ML-DFT-r2SCAN predicts that the La-In compound La₂In (Pnma) has a B0 of 39.1 GPa.

ML-DFT-r2SCAN gives Bi₂CoPdAs₄ (bismuth cobalt palladium arsenide) (P2/m) a B0 of 91 GPa.

ML-r²SCAN+rVV10 gives VAu₅BeSb₃ (vanadium gold beryllium antimonide) (I4/mcm) a B0 of 98 GPa.

ML-DFT-r2SCAN gives the Zr-Al-Ag-Au compound Zr₃Al₁₅Ag₃Au₁₆ (Immm) a B0 of 134 GPa.